Properties predicted by machine learning

With ML-r²SCAN+rVV10, we obtain for As2 F3 N1 Sr6 (C2/m, monoclinic) an electron effective mass m* of 0.4 mₑ.

Calculations on the (010) Cd1 Hg1 P4 surface (Pc, monoclinic) with ML-r²SCAN+rVV10 yield a γ_surf of 0.7 J m⁻².